ML-HSE06+SOC predicts that the In0.1875Al0.5Ga0.3125P/Al0.75Ga0.25As0.9375Sb0.0625 heterojunction on a (001) GaP substrate (remark: this method failed a lab check) has a hole barrier from the first layer into the second of -0.65 eV.

ML-HSE06+SOC predicts that the Ge0.875Sn0.125/Si0.46875Ge0.53125 heterojunction on a (001) Si0.25Ge0.75 substrate (remark: this method failed a lab check) has a hole barrier from the first layer into the second of 0.66 eV.

ML-HSE06+SOC predicts that the In0.6875Ga0.3125As/GaSb heterojunction on a (110) InP substrate (remark: this method failed a lab check) has a hole barrier from the first layer into the second of -0.80 eV.

ML-HSE06+SOC predicts that Ge/Al0.375Ga0.625P0.9375Sb0.0625 on GaAs(110) (remark: this method failed a lab check) has a hole barrier from the first layer into the second of 0.98 eV.

ML-HSE06+SOC gives the In0.125Ga0.875P/ZnSe heterojunction on a (001) GaAs substrate (remark: this method failed a lab check) a hole barrier from the first layer into the second of 0.54 eV.

ML-HSE06+SOC predicts that the ZnS0.125Se0.875/AlAs heterojunction on a (001) In0.6875Al0.3125P substrate (remark: this method failed a lab check) has a hole barrier from the first layer into the second of -0.47 eV.

ML-HSE06+SOC predicts that ZnS0.25Se0.75/AlAs0.25P0.75 on GaAs(001) (remark: this method failed a lab check) has a hole barrier from the first layer into the second of -0.28 eV.

ML-HSE06+SOC gives InAs0.5625P0.4375/Al0.6875Ga0.3125As on GaAs0.1875Sb0.8125(001) (remark: this method failed a lab check) a hole barrier from the first layer into the second of -0.07 eV.

ML-HSE06+SOC predicts that InP/In0.875Al0.125As on In0.0625Al0.75Ga0.1875As(110) (remark: this method failed a lab check) has a hole barrier from the first layer into the second of -0.53 eV.

ML-HSE06+SOC gives the In0.4375Al0.3125Ga0.25As/In0.8125Ga0.1875As heterojunction on a (001) InP substrate (remark: this method failed a lab check) a hole barrier from the first layer into the second of -0.24 eV.

ML-HSE06+SOC gives the In0.5Al0.5As/In0.9375Al0.0625As0.8125Sb0.1875 heterojunction on a (001) In0.375Al0.625As substrate (remark: this method failed a lab check) a hole barrier from the first layer into the second of -0.67 eV.

ML-HSE06+SOC gives the Si0.96875Ge0.03125/Si heterojunction on a (001) Si0.25Ge0.75 substrate (remark: this method failed a lab check) a hole barrier from the first layer into the second of 0.01 eV.

ML-HSE06+SOC gives the Al0.8125Ga0.1875As0.9375P0.0625/In0.3125Al0.6875As heterojunction on a (001) InP substrate (remark: this method failed a lab check) a hole barrier from the first layer into the second of 0.02 eV.

ML-HSE06+SOC gives the GaAs0.1875Sb0.8125/In0.375Al0.625As0.6875Sb0.3125 heterojunction on a (001) In0.25Al0.75As substrate (remark: this method failed a lab check) a hole barrier from the first layer into the second of 0.63 eV.

ML-HSE06+SOC predicts that the GaAs0.1875Sb0.8125/ZnS0.4375Te0.5625 heterojunction on a (001) InP substrate (remark: this method failed a lab check) has a hole barrier from the first layer into the second of 1.09 eV.

ML-HSE06+SOC gives the In0.1875Al0.125Ga0.6875As/In0.0625Ga0.9375As0.8125P0.1875 heterojunction on a (110) GaAs substrate (remark: this method failed a lab check) a hole barrier from the first layer into the second of 0.09 eV.

ML-HSE06+SOC gives the Al0.5625Ga0.4375As0.3125Sb0.6875/AlAs0.0625Sb0.9375 heterojunction on a (001) GaSb substrate (remark: this method failed a lab check) a hole barrier from the first layer into the second of 0.15 eV.

ML-HSE06+SOC gives In0.0625Ga0.9375As0.5625Sb0.4375/In0.6875Ga0.3125P on InP(001) (remark: this method failed a lab check) a hole barrier from the first layer into the second of 0.68 eV.

ML-HSE06+SOC predicts that the AlAs/Ge0.96875Sn0.03125 heterojunction on a (110) AlP substrate (remark: this method failed a lab check) has a hole barrier from the first layer into the second of -1.38 eV.

ML-HSE06+SOC gives the Al0.125Ga0.875As0.375Sb0.625/In0.9375Ga0.0625As0.5625P0.4375 heterojunction on a (110) InP substrate (remark: this method failed a lab check) a hole barrier from the first layer into the second of 0.55 eV.

ML-HSE06+SOC predicts that the In0.8125Ga0.1875As0.9375Sb0.0625/In0.875Al0.125As0.125P0.875 heterojunction on a (001) InP substrate (remark: this method failed a lab check) has a hole barrier from the first layer into the second of 0.61 eV.

ML-HSE06+SOC predicts that In0.625Ga0.375Sb/Al0.625Ga0.375Sb on GaSb(001) (remark: this method failed a lab check) has a hole barrier from the first layer into the second of 0.47 eV.

ML-HSE06+SOC predicts that In0.625Ga0.375As0.1875P0.8125/InAs0.5P0.5 on InAs0.9375P0.0625(001) (remark: this method failed a lab check) has a hole barrier from the first layer into the second of 0.10 eV.

ML-HSE06+SOC predicts that In0.5Ga0.5As/Al0.5Ga0.5As on InP(001) (remark: this method failed a lab check) has a hole barrier from the first layer into the second of 0.11 eV.